Learned estimates of DFT results for real and hypothetical materials:

With ML-r²SCAN, we obtain for the (1 0 5) facet of tetragonal Sr2LaPt7As3 in I-4m2, no. 119 a surface energy σ of 1.03 J/m².
Calculations on the (1 1 0) facet of tetragonal Sn2MoS6 in P42/mnm, no. 136 with ML-r²SCAN yield a surface energy σ of 0.22 J/m².